ML estimates (not simulated directly).

Q: What does ML-r2SCAN give for the Pt_Er + Er_Pt antisite pair in GaPtEr (Pnma) (charge: 0)?
A: The ΔE for site exchange of a nearby atom pair is 3.44 eV.

Task: estimate the ML-r2SCAN+rVV10 result for Mo₃Cs₂As₃ (P6̄m2).
Answer: Drude plasma frequency 1.64 eV

Q: What does ML-HSE06 give for NdCsTe₂ (R3̄m)?
A: The high-frequency dielectric constant is 5.74.

Task: estimate the ML-r2SCAN+rVV10 with HSE06 band edges result for NdZn(110)/calcium fluoride (110), coincidence cell 2 (remark: this method failed a lab check; 4f levels left out).
Answer: Schottky barrier Φ_n 1.81 eV

Q: What does ML-r2SCAN give for amorphous silicon boron magnesium oxynitride (B/(Si+B+Mg) = 0.25, Mg/(Si+B+Mg) = 0.11, N/(N+O) = 0.6) (remark: a learned potential made the glass)?
A: The ε_s is 6.83.

Task: estimate the ML-r2SCAN result for amorphous Al82W10Si8 oxynitride with 50% N (remark: a learned potential made the glass).
Answer: ε_s 10.5

Q: What does ML-r2SCAN with HSE06 band edges give for a vanadium-for-Zn substitution in ordered Mg₀.₂₅Zn₀.₇₅Se (I4̄2m) (in the growth that favours it most) (remark: further charges may be stable)?
A: The energy of defect formation with the Fermi level at the gap centre is 0.95 eV.

Q: What does ML-HSE06 give for Ba₃MgSe₄ (P4̄3m)?
A: The predicted electronic band gap is 2.87 eV.

Task: estimate the ML-r2SCAN with HSE06 band edges result for ScAg/germanium(111) (remark: this method failed a lab check).
Answer: Schottky barrier Φ_n 0.31 eV

Q: What does ML-r2SCAN+rVV10 with HSE06 band edges give for titanium disilicide (010) [Cmcm]/hexagonal boron nitride (0001) (remark: this method failed a lab check)?
A: The Schottky barrier Φ_n is 1.75 eV.

Q: What does ML-r2SCAN give for Sn₆Y₂Po₃SeS₄ (P6₃/mmc)?
A: The predicted electronic band gap is 0.13 eV.

Q: What does ML-r2SCAN give for Bi₂InTa₁₂Sr₃O₁₂ (Cmcm)?
A: The B_0 is 132 GPa.

Q: What does ML-r2SCAN give for a neutral B-site vacancy in PrB₂As₂ (I4/mmm) (B-rich)?
A: The E_form is -0.05 eV.

Task: estimate the ML-r2SCAN+rVV10 result for a tantalum(110)/Si-terminated titanium silicon carbide (0001) stack (remark: this method failed a lab check).
Answer: work of separation 5.00 J m-2

Q: What does ML-GW (G₀W₀@r2SCAN) give for V₂BaO₂Br₈ (P1̄)?
A: The predicted electronic band gap is 2.93 eV.

Task: estimate the ML-r2SCAN+rVV10 result for I41/amd YSi2(001) on P42/mnm SnO2(110) (remark: this method failed a lab check).
Answer: work of separation 1.77 J m-2

Q: What does ML-r2SCAN give for amorphous silicon aluminum yttrium oxynitride (Al/(Si+Al+Y) = 0.25, Y/(Si+Al+Y) = 0.2, N/(N+O) = 0.2) (remark: a learned potential made the glass)?
A: The energy of formation is -2.73 eV per atom.

Q: What does ML-r2SCAN+rVV10 with HSE06 band edges give for the cubic hafnium oxide (110)/zinc monoarsenide (010) interface?
A: The valence band offset of HfO₂ with respect to ZnAs is -3.41 eV.

Task: estimate the ML-r2SCAN result for Hf₅ON₄ (R3̄m).
Answer: Drude plasma frequency 6.32 eV

Task: estimate the ML-r2SCAN+rVV10 result for IrI₂Cl (C2/m).
Answer: valence-band hole effective mass 1.49 m_0

Task: estimate the ML-HSE06 with spin–orbit coupling result for the In₀.₁₈₇₅Al₀.₁₂₅Ga₀.₆₈₇₅As–aluminum phosphide heterointerface, (001) orientation, at the in-plane lattice constant of In₀.₀₆₂₅Ga₀.₉₃₇₅As (remark: this method failed a lab check).
Answer: conduction band offset of AlP with respect to In₀.₁₈₇₅Al₀.₁₂₅Ga₀.₆₈₇₅As -0.24 eV

Task: estimate the ML-HSE06 result for Mg on Lu's site in Lu3Ga5O12 (Ia-3d) (remark: further charges may be stable).
Answer: ε(+/0) − E_v 0.17 eV

Task: estimate the ML-r2SCAN with HSE06 band edges result for PtGa₂/indium phosphide (001) (remark: this method failed a lab check).
Answer: Schottky barrier Φ_n 0.46 eV

Task: estimate the ML-r2SCAN result for tin/AlGaN₂(0001̄).
Answer: interface energy E_int 1.61 J m-2